At the ML-DFT-r2SCAN level, amorphous Si78Tm22 oxide (remark: a learned potential made the glass) shows a formation energy per atom (ΔEf) of -3.0 eV/atom.

At the ML-DFT-r2SCAN level, non-crystalline Si₀.₆₁La₀.₃₁Al₀.₀₈O₁.₈₀₅ (remark: a learned potential made the glass) shows a formation energy per atom (ΔEf) of -3.2 eV/atom.

According to ML-r²SCAN+D3, non-crystalline Ga₆Ge₂₃Te₇₁ (remark: a learned potential made the glass) has a formation energy per atom (ΔEf) of 0.0 eV/atom.

At the ML-r²SCAN+D3 level, amorphous Ge29Sb18Ga10Te43 (remark: a learned potential made the glass) shows a formation energy per atom (ΔEf) of 0.0 eV/atom.

At the ML-DFT-r2SCAN level, non-crystalline Si₀.₇₆Ta₀.₁₅Y₀.₀₉OxNy (N/(N+O) = 0.07) (remark: a learned potential made the glass) shows a formation energy per atom (ΔEf) of -2.8 eV/atom.

At the ML-DFT-r2SCAN level, amorphous Si49Al29Sc18Y4 oxynitride with 28% N (remark: a learned potential made the glass) shows a formation energy per atom (ΔEf) of -2.6 eV/atom.

At the ML-r²SCAN+D3 level, non-crystalline Ge₂₀Se₆₈Si₁₂ (remark: a learned potential made the glass) shows a formation energy per atom (ΔEf) of -0.2 eV/atom.

At the ML-r²SCAN+D3 level, amorphous Ge20Ga4S60Se16 (remark: a learned potential made the glass) shows a formation energy per atom (ΔEf) of -0.2 eV/atom.

According to ML-DFT-r2SCAN, non-crystalline Si₀.₆₂Mg₀.₃₈OxNy (N/(N+O) = 0.18) (remark: a learned potential made the glass) has a formation energy per atom (ΔEf) of -2.5 eV/atom.

At the ML-DFT-r2SCAN level, non-crystalline Si₀.₈₁Mg₀.₁₉OxNy (N/(N+O) = 0.06) (remark: a learned potential made the glass) shows a formation energy per atom (ΔEf) of -2.8 eV/atom.

At the ML-DFT-r2SCAN level, non-crystalline Y₀.₇Si₀.₂₅Ta₀.₀₅OxNy (N/(N+O) = 0.3) (remark: a learned potential made the glass) shows a formation energy per atom (ΔEf) of -2.9 eV/atom.

At the ML-DFT-r2SCAN level, amorphous Si57La43 oxynitride with 29% N (remark: a learned potential made the glass) shows a formation energy per atom (ΔEf) of -2.7 eV/atom.

At the ML-DFT-r2SCAN level, non-crystalline Si₀.₇₃Al₀.₂₁La₀.₀₆OxNy (N/(N+O) = 0.37) (remark: a learned potential made the glass) shows a formation energy per atom (ΔEf) of -2.2 eV/atom.

At the ML-r²SCAN+D3 level, non-crystalline As₇Ga₃₉S₅₄ (remark: a learned potential made the glass) shows a formation energy per atom (ΔEf) of -0.7 eV/atom.

According to ML-DFT-r2SCAN, amorphous Sc46Al37Pt17 oxide (remark: a learned potential made the glass) has a formation energy per atom (ΔEf) of -3.0 eV/atom.

At the ML-r²SCAN+D3 level, non-crystalline As₇Ge₁₆Si₆₁Te₁₆ (remark: a learned potential made the glass) shows a formation energy per atom (ΔEf) of -0.1 eV/atom.

At the ML-r²SCAN+D3 level, non-crystalline Ge₉Sb₉₁ (remark: a learned potential made the glass) shows a formation energy per atom (ΔEf) of 0.0 eV/atom.

At the ML-r²SCAN+D3 level, non-crystalline Se₀.₈Sb₀.₂ (remark: a learned potential made the glass) shows a formation energy per atom (ΔEf) of 0.0 eV/atom.

According to ML-DFT-r2SCAN, amorphous Ta65Sb35 oxynitride with 14% N (remark: a learned potential made the glass) has a formation energy per atom (ΔEf) of -2.3 eV/atom.

At the ML-DFT-r2SCAN level, amorphous La54Si32Ta14 oxynitride with 23% N (remark: a learned potential made the glass) shows a formation energy per atom (ΔEf) of -2.9 eV/atom.

At the ML-r²SCAN+D3 level, non-crystalline As₂₆Si₇Te₆₇ (remark: a learned potential made the glass) shows a formation energy per atom (ΔEf) of 0.1 eV/atom.

At the ML-DFT-r2SCAN level, non-crystalline Si₀.₆₁Al₀.₂₇Sr₀.₁₂O₁.₇₄₅ (remark: a learned potential made the glass) shows a formation energy per atom (ΔEf) of -3.0 eV/atom.

At the ML-r²SCAN+D3 level, non-crystalline S₇₁Sb₂₉ (remark: a learned potential made the glass) shows a formation energy per atom (ΔEf) of -0.1 eV/atom.

At the ML-DFT-r2SCAN level, non-crystalline Si₀.₈₃Mg₀.₀₉Y₀.₀₈O₁.₈₇ (remark: a learned potential made the glass) shows a formation energy per atom (ΔEf) of -3.0 eV/atom.

At the ML-DFT-r2SCAN level, non-crystalline Ta₀.₄₉Ge₀.₄₅Y₀.₀₆OxNy (N/(N+O) = 0.09) (remark: a learned potential made the glass) shows a formation energy per atom (ΔEf) of -2.5 eV/atom.

At the ML-r²SCAN+D3 level, non-crystalline As₁₈Ge₂₂Se₃₆Si₁₈Te₆ (remark: a learned potential made the glass) shows a formation energy per atom (ΔEf) of -0.1 eV/atom.

At the ML-r²SCAN+D3 level, non-crystalline As₅₇Ge₁₀Se₃₃ (remark: a learned potential made the glass) shows a formation energy per atom (ΔEf) of 0.0 eV/atom.

At the ML-DFT-r2SCAN level, non-crystalline Ti₀.₄₅La₀.₃Al₀.₁₉Ge₀.₀₆O₁.₇₅₅ (remark: a learned potential made the glass) shows a formation energy per atom (ΔEf) of -3.2 eV/atom.

At the ML-r²SCAN+D3 level, non-crystalline S₁₀Sb₄₅Se₄₅ (remark: a learned potential made the glass) shows a formation energy per atom (ΔEf) of -0.2 eV/atom.

At the ML-DFT-r2SCAN level, non-crystalline Si₀.₆₉Al₀.₂₁Ti₀.₁O₁.₈₉₅ (remark: a learned potential made the glass) shows a formation energy per atom (ΔEf) of -3.0 eV/atom.

According to ML-DFT-r2SCAN, non-crystalline Si₀.₅₂Al₀.₃₆Ta₀.₁₂O₁.₈₈ (remark: a learned potential made the glass) has a formation energy per atom (ΔEf) of -3.0 eV/atom.

At the ML-r²SCAN+D3 level, non-crystalline As₂₄Ga₁₅Ge₇Se₅₄ (remark: a learned potential made the glass) shows a formation energy per atom (ΔEf) of -0.2 eV/atom.